compound	symmetry	system	method	energy to exchange two nearby atoms [eV]
Be2O3Zn	I-4m2	interchange of one Zn atom and one O atom, charge: 0	ML-r2SCAN meta-GGA	10.83